Calculated results with some random noise added

Calculations on Ta on Hf's site next to Y on Hf's site in ferroelectric orthorhombic HfO2 with approximate HSE06 yield a charge transition level (0/-1) below the conduction band minimum of 1.68 eV.
With approximate HSE06, we obtain for the Si_Hf-Ta_Hf pair in HfZrO4 [Pc] (an ordered alloy) a ε(+2/+1) referenced to the valence band edge of 0.37 eV.
With approximate HSE06, we obtain for O substituting for N directly beside the S_N substitutional defect in wurtzite AlN a ε(+2/0) referenced to the valence band edge of 4.05 eV.
With approximate HSE06, we obtain for an extra, interstitial H atom beside Au at a Si site in silicon a binding energy (positive if they attract) (between neutral defects) of 1.39 eV.